A fitted model's guesses for real and hypothetical materials (not first-principles results).

Crystal, Symmetry, System, Functional, Result
Ca3LaN3, P63/m, at 300 K, ML-r²SCAN, median mean free path of heat-carrying phonons 33.3 nm
Ba3Be6Ca6P10, "C2/c, #15", -, ML-r²SCAN + spin-orbit coupling, spin splitting of the valence band 0.00 meV
ordered Mg0.25Zn0.75O, "Pmmm, #47", -, ML-r²SCAN, mass-specific isochoric heat capacity at 298 K 0.575 J g⁻¹ K⁻¹
BiNb6Te, "Pm-3, #200", -, ML-r²SCAN, ε_2 at 5 eV excluding the intraband (Drude) term 10.1
CaCrLaO6Ti, "P1, #1", at 300 kelvin, ML-r²SCAN+U, C_V per unit volume 2.82 MJ/(m³ K)
C4Fe2Re2Sc, "P3m1, #156", -, ML-r²SCAN, D(E_F) 0.303 per eV per atom
OH3BH3, Cmc21, -, ML-r²SCAN+rVV10 shifted to the HSE06 gap, ideal PCE at 0.5 μm absorber thickness (direct transitions only) 0.0 %
IMoO4, "C2/c, #15", -, ML-PBEsol+U, maximum polar-mode LO frequency ω_LO 833 1/cm
CaMgAs2, Pnma, -, ML-r²SCAN, ε_2 at 1 eV excluding the intraband (Drude) term 9.6
MgSn2S5, P2/c, -, ML-r²SCAN+rVV10, cohesion energy 3.78 eV/atom
Br4STl6, "P4/mnc, #128", -, ML-r²SCAN+rVV10, m_h* (ab plane) 0.62 m_e
Ca9FeIn2Rh8, "P-31m, #162", -, ML-r²SCAN, ε_2 at 0.75 eV excluding the intraband (Drude) term 41.3
CoN3Pr, "P-1, #2", -, ML-r²SCAN and HSE06, frequency of the strongest IR mode 1661 1/cm
Cl2H26N2O2P12, "P-1, #2", -, ML-r²SCAN+rVV10, energy offset between the first and second valence bands 0.093 eV
MgSc2Sn2, "P4/mbm, #127", -, ML-r²SCAN, total solar absorptance of an opaque surface 49.0 %
KGaO2, Cmcm, -, ML-r²SCAN, Debye temperature (Θ_D) 386 K